Estimates, from a fitted model

# ML-estimated heat conductivity [W/mK]; ML-estimated highest zone-center phonon frequency [cm⁻¹]; ML-estimated formation enthalpy [eV/atom]; ML-estimated Debye temperature [K]; ML-estimated atomic volume [Å³/atom]
Sr2SiSnSe5: 0.497, 439, -1.29, 205, 27.6
Ba0.1Cd0.9SnO3: 4.13, 696, -1.82, 422, 12.66
lanthanum monoxide (LaO): 42.8, 304, -3.13, 357, 17.13
SrFSnAuS3: 0.62, 430, -1.39, 197, 22.9
Zr6Bi2Ag: 9.0, 216, -0.43, 256, 22.8
Ga6Ba5O14: 3.02, 769, -2.66, 320, 16.16
Ti3Nd2SrO10: 1.52, 820, -3.53, 511, 12.44
HfO0.1Te1.9: 2.07, 252, -1.04, 168, 29.1
TiBa4S6: 0.75, 414, -2.18, 244, 27.8
Ga0.03Cd0.97O: 6.2, 352, -1.35, 335, 13.09
InS6Ta3: 3.49, 429, -1.11, 241, 20.7
BaO5Se2: 1.45, 866, -1.67, 229, 16.75
trigonal CaCs2O2 (P-3m1): 1.18, 400, -2.02, 198, 24.1
KAgTe: 1.03, 144, -0.70, 172, 30.5
Sn0.2Zr0.8O2: 3.99, 751, -3.43, 535, 11.55
LaH3CMo0.3W0.7O7: 1.80, 2563, -1.96, 305, 11.63
CuBSbO: 15.1, 1018, -0.80, 269, 15.10
TiCd2S4: 1.03, 409, -1.00, 258, 21.8
Pd3La2Ca2O11: 2.87, 658, -2.14, 425, 12.61
Rb7Cr12Sb12: 3.32, 262, -0.24, 170, 27.4
In0.8Ga1.2O3: 12.1, 714, -2.13, 506, 11.27
Bi2Cs3Br6Cl3: 0.220, 244, -1.45, 128, 36.9
Lu2Ge2S7: 1.88, 433, -1.26, 257, 22.8
Bi2Rb3I6Br3: 0.234, 169, -1.07, 117, 42.4